ML-r²SCAN gives La2Pd2Ag in C2/c an unscreened plasma frequency of 2.47 eV.
ML-r²SCAN predicts that NiSnTe in Pmn21 has an unscreened plasma frequency of 3.62 eV.
ML-r²SCAN gives GdCu4Ag in F-43m an unscreened plasma frequency of 3.28 eV.
ML-r²SCAN gives La2NiRu in P21/m an unscreened plasma frequency of 2.39 eV.
ML-r²SCAN gives FCa2Zn in R-3m an unscreened plasma frequency of 3.45 eV.
ML-r²SCAN+rVV10 gives Cu2GeTe4 in I-42m an unscreened plasma frequency of 3.53 eV.
ML-r²SCAN predicts that Tb2Ni2In in Cmmm has an unscreened plasma frequency of 4.38 eV.
ML-r²SCAN predicts that LaMoSiP in P4/nmm has an unscreened plasma frequency of 3.67 eV.
ML-r²SCAN gives SrZr5Au2 in Immm an unscreened plasma frequency of 2.87 eV.
ML-r²SCAN+U predicts that Ba4MnTa3O12 in Im-3m has an unscreened plasma frequency of 2.06 eV.
ML-r²SCAN gives PdSr in R3m an unscreened plasma frequency of 2.14 eV.
ML-r²SCAN gives Ba3PdIn2 in C2/c an unscreened plasma frequency of 1.85 eV.